Surrogate-model predictions

Dy(10-11) [P63/mmc] grown on ThSiO4(100) [I41/amd]; surrogate r2SCAN+rVV10 (remark: this method failed a lab check: work of separation); work of separation 1.86 J/m²
TiSe2(0001) [P-3m1] grown on LiO(0001) [P63/mmc]; surrogate r2SCAN+rVV10 (remark: this method failed a lab check: work of separation); work of separation 0.53 J/m²
ZrH2(101) [I4/mmm] grown on TiSi2(001) [Cmcm]; surrogate r2SCAN+rVV10; work of separation 2.45 J/m²
HfH2(112) [I4/mmm] grown on TiAl(101) [P4/mmm]; surrogate r2SCAN+rVV10; work of separation 2.71 J/m²
NbSe2(0001) [P63/mmc] grown on Ti3AlN(100) [Pm-3m]; surrogate r2SCAN+rVV10; work of separation 1.93 J/m²
Nb3Se4(11-20) [P63/m] grown on Mo3Ga(100) [Pm-3n]; surrogate r2SCAN+rVV10; work of separation 2.09 J/m²
Re(0001) in contact with MnP-structured PtSi(011); surrogate r2SCAN+rVV10 (remark: this method has passed no lab check, and failed one on pairs that react); work of separation 3.4 J/m²
MgI2(0001) [P-3m1] grown on Te2O5(001) [P21]; surrogate r2SCAN+rVV10; work of separation 0.18 J/m²
PtSn(10-11) [P63/mmc] grown on TaSi2(10-10) [P6422]; surrogate r2SCAN+rVV10; work of separation 3.36 J/m²
Sb(0001) on RuO2(100) (rutile structure); surrogate r2SCAN+rVV10 (remark: this method has passed no lab check, and failed one on pairs that react); work of separation 0.7 J/m²
Ba2MgWO6(100) [Fm-3m] grown on CsPbCl3(100) [Pm-3m]; surrogate r2SCAN+rVV10; work of separation 1.05 J/m²
P63/mmc Ti(0001) on Cmcm CaTi2O4(001); surrogate r2SCAN+rVV10; work of separation 3.14 J/m²
Nb3Sn(110) [Pm-3n] grown on Cu2SnTe3(010) [Imm2]; surrogate r2SCAN+rVV10; work of separation 2.56 J/m²
ScGe2(021) [Cmcm] grown on SnO(001) [P4/nmm]; surrogate r2SCAN+rVV10 (remark: this method failed a lab check: work of separation); work of separation 0.72 J/m²
W(110) in contact with C40-structured VSi2(11−21); surrogate r2SCAN+rVV10 (remark: this method has passed no lab check, and failed one on pairs that react); work of separation 4.81 J/m²
Pm-3m TiRe(110) on P63/mmc NiSb(10-11); surrogate r2SCAN+rVV10; work of separation 3.61 J/m²
Ca2SnO4(010) [Pbam] grown on InGaN2(010) [Pmc21] [wurtzite (10-10)]; surrogate r2SCAN+rVV10; work of separation 1.69 J/m²
BaTiO3(110) [P4mm] grown on SrZrO3(001) [Pnma]; surrogate r2SCAN+rVV10; work of separation 2.84 J/m²
Pt2Si(100) [I4/mmm] grown on Fe3Al2Si4(010) [Cmcm]; surrogate r2SCAN+rVV10; work of separation 3.42 J/m²
Ti2InN(0001) [P63/mmc] grown on ZnCN2(110) [I-42d]; surrogate r2SCAN+rVV10 (remark: this method failed a lab check: work of separation); work of separation 2.31 J/m²
Sr(001) in contact with molybdenum disilicide-structured WSi2(101); surrogate r2SCAN+rVV10 (remark: this method has passed no lab check, and failed one on pairs that react); work of separation 2.16 J/m²
BaZnOS(110) [Cmcm] grown on CuNbO3(110) [C2/m]; surrogate r2SCAN+rVV10; work of separation 1.33 J/m²
NbAs(103) [I41md] grown on BaMg2P2(0001) [P-3m1]; surrogate r2SCAN+rVV10 (remark: this method failed a lab check: work of separation); work of separation 1.07 J/m²
LiZnN(110) [F-43m] grown on Sr3SiO(100) [Pnma]; surrogate r2SCAN+rVV10; work of separation 1.26 J/m²